Estimates for ideal, clean interfaces

Fm-3m Ca(110) on Pnnm FeSe2(101) by ML-predicted r²SCAN+rVV10 (remark: this method failed a lab check: work of separation) -> separation work 2.35 J/m^2
P42/nmc ZrO2(001) covered by P-3m1 Sc2C(01-11) by ML-predicted r²SCAN+rVV10 (remark: this method failed a lab check: work of separation) -> separation work 2.13 J/m^2
I4/mmm Pt2Si(101) covered by P63/mcm Sc5Si3(0001) by ML-predicted r²SCAN+rVV10 -> separation work 3.35 J/m^2
Fd-3m LiZn(110) covered by Pm-3n Mo3Si(110) by ML-predicted r²SCAN+rVV10 -> separation work 3.22 J/m^2
Fd-3m LaPt2(111) on Pm-3m VIr3(110) by ML-predicted r²SCAN+rVV10 -> separation work 3.97 J/m^2
I4/mcm Zr2Si(211) on Pm-3m TiTc(100) by ML-predicted r²SCAN+rVV10 -> separation work 5.07 J/m^2
C2/m NiPS3(001) covered by Pm-3m ScAl3(111) by ML-predicted r²SCAN+rVV10 (remark: this method failed a lab check: work of separation) -> separation work 0.63 J/m^2
F-43m BP(100) covered by P212121 KAs(001) by ML-predicted r²SCAN+rVV10 -> separation work 0.95 J/m^2
Pm-3n Mo3Ga(100) covered by I41/amd Zr9S2(001) by ML-predicted r²SCAN+rVV10 -> separation work 4.6 J/m^2
Fd-3m Ge(100) covered by Fd-3m Pd13Te3(100) by ML-predicted r²SCAN+rVV10 (remark: this method failed a lab check: work of separation) -> separation work 2.59 J/m^2
P63/mmc Be(10-11) on F-43m NiMnSb(110) by ML-predicted r²SCAN+rVV10 -> separation work 2.64 J/m^2
P21/m TiS3(001) covered by P21/m TaS3(10-1) by ML-predicted r²SCAN+rVV10 (remark: this method failed a lab check: work of separation) -> separation work 0.26 J/m^2